Estimates from a network trained on simulations for real and hypothetical materials (not first-principles results)

ML-DFT-r2SCAN predicts that Sr₃Ba₈Al (R3m, No. 160) has a formation energy per atom of 0.00 eV atom⁻¹. ML-r2SCAN with HSE06 band edges gives antisite Be on the Hg sublattice (Be(Hg)) in HgBe₇Te₈ (Pm, No. 6) (in the growth that favours it most) (remark: further charges may be stable) a formation energy with the Fermi level at midgap of -0.13 eV. ML-r2SCAN with HSE06 band edges gives the O vacancy (V(O)) in ZrAl₂Ga₂O₈ (C2/m, No. 12) (in the growth that favours it most) (remark: further charges may be stable) a formation energy with the Fermi level at midgap of 0.97 eV. ML-DFT-r2SCAN gives Pb₁₅TiO₁₇ (Pmm2, No. 25) a B_0 of 29.1 GPa. ML-DFT-r2SCAN gives an Y₂CrO₆(110) slab (I4̄2m, No. 121) an ionization potential of 7.19 eV. an ML model of a dielectric-dependent hybrid + SOC predicts that a β-(Al₀.₃₇₅Ga₀.₆₂₅)₂O₃/β-Al₁.₂₅In₀.₂₅Ga₀.₅O₃ heterostructure, coherently strained to (010)-oriented β-Al₀.₂₅In₀.₂₅Ga₁.₅O₃ (remark: this method failed a lab check) has a valence band offset E_v(β-Al₀.₇₅Ga₁.₂₅O₃) − E_v(β-Al₁.₂₅In₀.₂₅Ga₀.₅O₃) of 0.17 eV. ML-r2SCAN with HSE06 band edges gives a Ga interstitial (Gaᵢ) in ordered Ga₀.₇₅Al₀.₂₅P (Cm, No. 8) (remark: further charges may be stable) an ε(+1/0) − E_v of 2.24 eV. ML-r2SCAN with HSE06 band edges predicts that ScP on a ZnO(101̄0) substrate (remark: this method failed a lab check) has an n-type Schottky barrier of -0.10 eV.